ML GaSe in contact with Re(0001) was studied in ML-r²SCAN+rVV10, where its unrelaxed W_sep equals 1.00 J/m².
ML BiOCl in contact with Ru(10-10) was studied in ML-r²SCAN+rVV10, where its unrelaxed W_sep equals 0.71 J/m².
ML BiOCl in contact with Ir(111) was studied in ML-r²SCAN+rVV10, where its unrelaxed W_sep equals 0.43 J/m².
Within ML-r²SCAN+rVV10, monolayer SnSe on Mo(110) is found to have an unrelaxed W_sep of 3.83 J/m².
Within ML-r²SCAN+rVV10, ML InSe in contact with CoSi₂(111) is found to have an unrelaxed W_sep of 0.32 J/m².
Within ML-r²SCAN+rVV10, ML ZrSe₂ in contact with W(111) is found to have an unrelaxed W_sep of 1.98 J/m².
ML SnSe₂ in contact with MoSi₂(110) was studied in ML-r²SCAN+rVV10, where its unrelaxed W_sep equals 2.28 J/m².
monolayer ZrSe2 on RuAl(110) was studied in ML-r²SCAN+rVV10, where its unrelaxed W_sep equals 1.48 J/m².
Within ML-r²SCAN+rVV10, monolayer PbI2 on NbC(100) is found to have an unrelaxed W_sep of 0.35 J/m².
ML HfS₂ in contact with Sn(101) was studied in ML-r²SCAN+rVV10, where its unrelaxed W_sep equals 0.39 J/m².
ML ZrSe₃ in contact with Nb₂CS₂ was studied in ML-r²SCAN+rVV10, where its unrelaxed W_sep equals 0.33 J/m².
Within ML-r²SCAN+rVV10, ML GeS in contact with AuAl₂(111) is found to have an unrelaxed W_sep of 1.24 J/m².